According to ML-r²SCAN, tetragonal Au2 Hf1 Ti1 in P4mm has a universal anisotropy index of 0.86.